Surrogate-model predictions for possibly hypothetical materials (not first-principles results).

Formula & Symmetry & Method & F$_{vib}$ including zero-point energy at 50 K [meV atom⁻¹] \\
\hline
GaGeAsSe & P3m1 & ML-r2SCAN+rVV10 & 30.9 \\
Ag$_2$Ga$_2$RbTe$_2$Se$_3$ & P-1 & ML-r2SCAN+rVV10 & 19.5 \\
K$_4$P$_2$S$_6$ & P42$_1$2 & ML-r²SCAN & 38.9 \\
CuInNp$_2$Ac$_2$S$_8$ & P1 & ML-r²SCAN & 29.8 \\
Mo$_2$FeKO$_8$ & C2/c & ML-r2SCAN+U & 67.1 \\
Sn$_4$Mg & Cmcm & ML-r²SCAN & 16.7 \\
InVOF3 & I4/mcm & ML-r2SCAN+U & 50.9 \\
FeEuTeS$_6$ & P-1 & ML-r2SCAN+U & 35.3 \\